Approximate values from a learned model for known or invented materials:

| formula | symmetry | case | functional | remark | result |
|---|---|---|---|---|---|
| amorphous Y41Al33Hf26 oxide | - | - | ML-r2SCAN+rVV10 | a learned potential made the glass | Young's modulus (Y) 130 GPa |
| KCuPO4 | Cmce | - | ML-DFT-HSE06 | - | high-frequency relative permittivity 2.64 |
| LiRu7Rh4 | P3m1 | (11-20) surface | ML-RPBE | - | *OH adsorption energy ΔE from RPBE -0.57 eV |
| NiS (01-15) | R-3m | - | ML-DFT (LDA) | - | surface formation energy 0.82 J/m^2 |
| amorphous As53Pb6Te29Si12 | - | - | ML-r2SCAN+rVV10 | a learned potential made the glass | ρ 5.04 g cm⁻³ |
| Y4Co4Te7 | P3 | - | ML-rev-vdW-DF2 | - | predicted band gap Eg 0.00 eV |
| amorphous Te0.56Ag0.31Ge0.09Sb0.04 | - | - | ML-r2SCAN+rVV10 | a learned potential made the glass | Young's modulus (Y) 32.5 GPa |
| ScVMo | Imma | - | ML-r2SCAN, from the Fermi surface | - | mean intraband plasma frequency 3.86 eV |
| LiGeSeS | Ama2 | - | ML-DFT-r2SCAN | without LO-TO splitting | ω_max(Γ) 404 cm-1 |
| Zn4InAlS7 | P6_3/mmc | - | ML-DFT-r2SCAN | - | static dielectric constant 10.4 |
| Pt5HgP | P4/mmm | - | ML-PBEsol with spin–orbit coupling | - | electrical resistivity at 300 K 23.4 μΩ-cm |
| junction between KTa0.5Nb0.5O3 and CaSnO3, coherently strained to (001)-oriented BiIn0.75Lu0.25O3 | - | - | an ML model of a dielectric-dependent hybrid with spin–orbit coupling | this method failed a lab check | valence band discontinuity ΔEv (positive if higher in KTa0.5Nb0.5O3) 0.79 eV |